Crystal & Functional & Remark & Separation work [J/m2] \\
\hline
LiF(110) with a Pd(111) overlayer & ML-r2SCAN+rVV10 & this method failed a lab check & 0.64 \\